Learned estimates of DFT results for real and hypothetical materials.

an ML model of a dielectric-dependent hybrid + SOC predicts that SrTiO₃/SrHfₓTi₁₋ₓO₃ (x = 0.5), strained to Ba₀.₅Sr₀.₅Zr₀.₇₅Ti₀.₂₅O₃ (001) (remark: this method failed a lab check) has a conduction band offset (second layer relative to the first layer) of 0.8 eV.
an ML model of a dielectric-dependent hybrid + SOC predicts that β-AlGaO3/β-Al0.5In0.5GaO3 on β-Al0.25Ga1.75O3(001) (remark: this method failed a lab check) has a conduction band offset (second layer relative to the first layer) of -1.0 eV.
an ML model of a dielectric-dependent hybrid + SOC gives PbZrₓSn₁₋ₓO₃ (x = 0.25)/LaScO₃, strained to SrSnO₃ (001) (remark: this method failed a lab check) a conduction band offset (second layer relative to the first layer) of 2.1 eV.
an ML model of a dielectric-dependent hybrid + SOC predicts that SrHfO₃/SrSnO₃, strained to SrTiO₃ (001) (remark: this method failed a lab check) has a conduction band offset (second layer relative to the first layer) of -2.0 eV.
an ML model of a dielectric-dependent hybrid + SOC predicts that KTaO₃/CaₓPb₁₋ₓZrO₃ (x = 0.5), strained to PrScO₃ (001) (remark: this method failed a lab check) has a conduction band offset (second layer relative to the first layer) of 1.7 eV.
an ML model of a dielectric-dependent hybrid + SOC gives β-Al₀.₂₅In₀.₂₅Ga₁.₅O₃/β-(AlₓGa₁₋ₓ)₂O₃ (x = 0.625), strained to β-Al₀.₅Ga₁.₅O₃ (2̄01) (remark: this method failed a lab check) a conduction band offset (second layer relative to the first layer) of 1.0 eV.
an ML model of a dielectric-dependent hybrid + SOC predicts that BaₓSr₁₋ₓTiO₃ (x = 0.5)/KNbO₃, strained to K₀.₅Ag₀.₅TaO₃ (001) (remark: this method failed a lab check) has a conduction band offset (second layer relative to the first layer) of -0.5 eV.
an ML model of a dielectric-dependent hybrid + SOC gives PbHfₓTi₁₋ₓO₃ (x = 0.75)/KNbO₃, strained to PrScO₃ (001) (remark: this method failed a lab check) a conduction band offset (second layer relative to the first layer) of -1.1 eV.